Pnma NdScO3(001) on F-43m GaAs(110) by ML-r2SCAN+rVV10 with HSE06 band edges (remark: 4f levels left out) → valence band discontinuity ΔEv (positive if higher in NdScO₃) -2.97 eV